Surrogate-model predictions

CuAl2(110) [I4/mcm] on a SmRh(110) [Pm-3m] substrate by estimated r²SCAN+rVV10 → interfacial work of separation 2.8 J/m^2
Fd-3m Ti2C(111) on Pnma IrSi(010) by estimated r²SCAN+rVV10 → interfacial work of separation 5.2 J/m^2
TaRuSb(100) [F-43m] on a MgSe2(110) [Pa-3] substrate by estimated r²SCAN+rVV10 → interfacial work of separation 2.1 J/m^2
Na(110) [Im-3m] on an YGa2(0001) [P6/mmm] substrate by estimated r²SCAN+rVV10 → interfacial work of separation 1.4 J/m^2
BeS(110) [F-43m] on a CaZnF4(101) [I41/a] substrate by estimated r²SCAN+rVV10 → interfacial work of separation 1.5 J/m^2
P6/mmm MgB2(10-11) on P6/mmm NdGa2(0001) by estimated r²SCAN+rVV10 → interfacial work of separation 2.4 J/m^2
BaMoO3(100) [Pm-3m] on a PdCoO2(01-12) [R-3m] substrate by estimated r²SCAN+rVV10 → interfacial work of separation 1.7 J/m^2
Ti2AlC(0001) [P63/mmc] on a MnPd(001) [P4/mmm] substrate by estimated r²SCAN+rVV10 → interfacial work of separation 3.9 J/m^2
BaF2(111) [Fm-3m] on a CrI3(0001) [R-3] substrate by estimated r²SCAN+rVV10 → interfacial work of separation 0.2 J/m^2
MoO3(100) [Pnma] on a Th2N2Te(102) [I4/mmm] substrate by estimated r²SCAN+rVV10 → interfacial work of separation 1.1 J/m^2
MgAl2O4(100) [Fd-3m] on a Pb2ZrTiO6(110) [I4mm] [perovskite (100)] substrate by estimated r²SCAN+rVV10 → interfacial work of separation 2.1 J/m^2
LaTe(100) [Fm-3m] on a BaPd(010) [Cmcm] substrate by estimated r²SCAN+rVV10 → interfacial work of separation 0.8 J/m^2